HfAl<sub>3</sub>/c-BN (110) by ML-r2SCAN with HSE06 band edges (remark: this method failed a lab check) -> electron barrier height 2.73 eV